ZnFePt [Pnma]
functional: ML-DFT-r2SCAN
remark: probably metallic, and in good metals electrons carry most of the heat
κ_min: 0.770 W/m·K

La2Co2Ge2C [C2/m]
functional: ML-DFT-r2SCAN
volume: 18.5 A^3/atom